Crystal  Symmetry  Theory  Drude plasma energy ħΩ_p [eV]
Ho3TmGe3Sb3Au6  I4mm, #107  ML-DFT (r2SCAN)  3.54
Sr2MnMoO6  I4/mmm, #139  ML-DFT (r2SCAN)  1.31
CaMgGa4  I4mm  ML-DFT (r2SCAN)  4.62
Ru2Ga2Al  I4/mmm, #139  ML-DFT (r2SCAN)  4.77
Ti3ZnN  Cmcm, #63  ML-DFT (r2SCAN)  3.22
Ba2InSn6  P-3m1, #164  ML-DFT (r2SCAN)  4.23
N2Pd6RhGe  Fd-3m, #227  ML-DFT (r2SCAN)  3.17
Ti3Bi3W2Se  I-4m2, #119  ML-DFT (r2SCAN)  2.71